Machine-learning estimates for known or invented materials (not first-principles results)

Calculations on In(101)/MgF2(101) with ML-r2SCAN+rVV10 with HSE06 band edges yield a barrier height Φ_Bn of 2.68 eV.

Calculations on ZnS(001) contacted by TaAl3 with ML-r2SCAN yield an areal energy density of the interface of 0.89 J/m².

With ML-HSE06, we obtain for Mg4CaBa7P8 [Fmm2, #42] an estimated band gap E_g of 1.49 eV.

Calculations on Zn9Rh2Au9C4 [C2/m] with ML-r2SCAN yield a plasma energy ħω_p of 4.05 eV.

With ML-r2SCAN, we obtain for ZrC3 [P6_3/mmc, #194] a G-modulus of 95 GPa.

With ML-r2SCAN, we obtain for amorphous Ni77Si15W8 (remark: a learned potential made the glass) a formation energy relative to the pure elements of -0.12 eV per atom.

With ML-r2SCAN+rVV10, we obtain for Im-3m Nb(110) on Pm-3m BaSnO3(100) (remark: this method failed a lab check) a work of separation W_sep of 3.21 J/m².

Calculations on CrTa3Nb4 [P4/mmm, #123] with ML-r2SCAN yield a heat of formation of 0.06 eV per atom.